Estimates for ideal, clean interfaces

surrogate r2SCAN+rVV10 predicts that a PaIr3(100)/InGaSb2(001) [zincblende (100)] stack (remark: this method failed a lab check: work of separation) has a work of interfacial separation of 3.22 J/m2.

surrogate r2SCAN+rVV10 gives a Nb3Al2C(100)/BaS3(100) stack (remark: this method failed a lab check: work of separation) a work of interfacial separation of 2.6 J/m2.

surrogate r2SCAN+rVV10 gives P-31c Ti3O(10-10) on F-43m BAs(110) (remark: this method failed a lab check: work of separation) a work of interfacial separation of 2.66 J/m2.

surrogate r2SCAN+rVV10 predicts that a Pd3S(001)/Sb2Te3(0001) stack (remark: this method failed a lab check: work of separation) has a work of interfacial separation of 1.32 J/m2.

surrogate r2SCAN+rVV10 gives a Nb2AlC(0001)/VIr3(100) stack a work of interfacial separation of 6.5 J/m2.

surrogate r2SCAN+rVV10 gives rock salt-structured VC(001) with a Pb(001) overlayer (remark: this method has passed no lab check, and failed one on pairs that react) a work of separation (WoS) of 0.87 J/m2.

surrogate r2SCAN+rVV10 predicts that a Mo(110)/Nb2AlC(0001) stack has a work of interfacial separation of 5.37 J/m2.

surrogate r2SCAN+rVV10 predicts that a Ta(111)/AlAs(111)A stack (remark: this method failed a lab check: work of separation) has a work of interfacial separation of 3.4 J/m2.

surrogate r2SCAN+rVV10 gives a Pt2Si3(0001)/NdGa2(0001) stack a work of interfacial separation of 3.05 J/m2.

surrogate r2SCAN+rVV10 predicts that P63mc Ru7B3(11-20) on Pm-3m LaSn3(110) has a work of interfacial separation of 3.17 J/m2.

surrogate r2SCAN+rVV10 gives a RuAl(111)/VIr3(111) stack a work of interfacial separation of 4.63 J/m2.

surrogate r2SCAN+rVV10 predicts that a CrN(100)/ScF3(110) stack has a work of interfacial separation of 0.96 J/m2.

surrogate r2SCAN+rVV10 gives ZrO2(110) (polar orthorhombic hafnia type) with a Ba(110) overlayer (remark: this method failed a lab check: a work of adhesion's change between two substrates) a work of separation (WoS) of 1.2 J/m2.

surrogate r2SCAN+rVV10 predicts that Pnma ZrGe(010) on Ibam Ba2ZnBi2(011) (remark: this method failed a lab check: work of separation) has a work of interfacial separation of 1.27 J/m2.

surrogate r2SCAN+rVV10 predicts that a ZrTe2(0001)/LaMg2(111) stack has a work of interfacial separation of 1.33 J/m2.

surrogate r2SCAN+rVV10 predicts that AgMg(110) on SrMoO4(001) (scheelite structure) (remark: this method failed a lab check: a work of adhesion's change between two substrates) has a work of separation (WoS) of 0.69 J/m2.